Formula & Space group & System & Method & Remark & Result \\
\hline
orthorhombic BaN8OTi6 & Imm2 & nitrogen antisite on the oxygen site (NO) & ML-HSE & further charges may be stable & transition level above valence band (0/-1) 0.4 eV \\
rhombohedral PSe3V & R-3 & - & ML-r2SCAN+rVV10 and PBEsol+U & - & electronic permittivity 10 \\
K7Na6Li2As5O20 & R-3 & - & ML-r²SCAN & - & shear modulus 26 GPa \\
Al8BC5 & Cm & (001) surface & ML-r2SCAN+rVV10 & - & work function 3.8 eV \\